Neural-network predictions:

Within ML-r²SCAN+rVV10, Ba4Ag7Sn19 (space group I-43m) is found to have a cell volume per atom of 27.9 Å³/atom.